A fitted model's guesses for materials that may not exist (not calculations)

We ran an ML model of the study of adsorption in HSE06 (starting from r2SCAN's structures) on ordered Ba0.5Sr0.5Pt5(121) surface (Pmmm, orthorhombic) and found that its adsorption energy E_ads of H at the HSE06 level is -0.95 eV. When the (100) surface of TbMn2Ge2 (I4/mmm) is calculated with ML-RPBE, the RPBE adsorption energy of C is 2.38 eV. When the (110) surface of Cu15Se8 (Pmn21) is calculated with ML-RPBE, the RPBE adsorption energy of H is 0.30 eV. We ran ML-BEEF-vdW, on RPBE's structures on Sr3Ca12La15InSn(011) surface (Ima2, orthorhombic) and found that its energy of adsorption E_ad of hydrogen at the BEEF-vdW level is -0.82 eV. When the (211) surface of Mg2Ir5SiB2 (P4/mbm) is calculated with ML-RPBE, the adsorption energy of CH3 calculated with the RPBE functional is 0.34 eV. When Nb2FeCu3(10-10) surface (P63/mmc, hexagonal) is calculated with ML-RPBE, the RPBE adsorption energy of N is -1.84 eV. When Sc6MnRh5(101) surface (Immm, orthorhombic) is calculated with ML-r²SCAN, the ΔE_H* (r2SCAN) is -0.89 eV. We ran ML-RPBE on SrNiH3(100) surface (Pm-3m, cubic) and found that its RPBE adsorption energy of O is -0.63 eV. We ran ML-r²SCAN on Ag4Se(10-11) surface (P-6, hexagonal) and found that its ΔE_H* (r2SCAN) is 0.23 eV. When the (110) surface of YAu (Pm-3m) is calculated with ML-RPBE, the RPBE adsorption energy of S is -2.45 eV. We ran an ML model of the study of adsorption in HSE06 (starting from r2SCAN's structures) on the (20-21) surface of MgPb6Si4 (P-6m2) and found that its CO adsorption energy (HSE06) is -0.50 eV. When Sc2Rh5B2P(211) surface (P4/mbm, tetragonal) is calculated with an ML model of the study of adsorption in HSE06+D4 (starting from r2SCAN's structures), the HSE06-D4 adsorption energy of COOH is -2.22 eV. When Hf3ScV6Au3N7(0001) surface (P3m1, trigonal) is calculated with ML-r²SCAN, the ΔE_H* (r2SCAN) is 0.08 eV. We ran ML-RPBE on Ba2CaPd4Sn3(114) surface (P-4m2, tetragonal) and found that its RPBE adsorption energy of N is 0.66 eV. We ran ML-RPBE on Sc4GeSe3(100) surface (I4/mmm, tetragonal) and found that its RPBE adsorption energy of N is -0.01 eV. When Ti2VMo(110) surface (F-43m, cubic) is calculated with ML-RPBE, the adsorption energy of OH calculated with the RPBE functional is -1.89 eV.